# Machine-learning estimates for possibly hypothetical materials

compound; space group; case; method; remark; result
ThSiS4; I41/acd; at 300 K; ML-r²SCAN; -; lattice thermal conductivity κ_pure of isotopically pure material 2.73 W/(m·K)
LiAlSi2N4; Pmn21; -; ML-r²SCAN; -; κ_L (avg., isotopically pure, 300 K, r2SCAN-BTE) 103 W/(m·K)
hexagonal Ti3Ni12Ga; P-6m2; -; ML-r²SCAN; -; heat of formation -0.41 eV/atom
GaSb/In0.8125Al0.1875As0.75Sb0.25 heterostructure, (001) orientation, at the in-plane lattice constant of In0.875Al0.125As; -; -; ML-HSE06 + spin-orbit coupling; this method failed a lab check; barrier height for electrons going from the first layer to the second layer -0.67 eV